Surrogate-model predictions

1. P63/mmc Ti2GaC(0001) on I4/mcm Ta2Si(101): estimated r2SCAN+rVV10 work of interfacial separation 4.1 J m-2
2. tetragonal ZrS(001) on top of orthorhombic BiInO₃(110): estimated r2SCAN+rVV10 (remark: this method failed a lab check: work of separation) work of interfacial separation 0.87 J m-2